cubic HfMnRhSn (F-43m) by ML-r²SCAN → reflectivity at 633 nm 44.6 %
triclinic Al6WRu5 (P-1) by ML-r²SCAN → reflectivity at 633 nm 44.8 %
orthorhombic La2PdPtGa4 (Amm2) by ML-r²SCAN → reflectivity at 633 nm 55.3 %
orthorhombic In3O2 (Cmme) by ML-r²SCAN → reflectivity at 633 nm 43.3 %
orthorhombic La3YTa4Ru8 (Cmmm) by ML-r²SCAN → reflectivity at 633 nm 54.3 %
Ni5Cu (C2/m) by ML-r²SCAN → reflectivity at 633 nm 69.7 %
hexagonal Na2TaVSe4 (P-6m2) by ML-r²SCAN → reflectivity at 633 nm 27.4 %
tetragonal CsLi3Si2MoC10 (P4/nmm) by ML-r²SCAN → reflectivity at 633 nm 27.0 %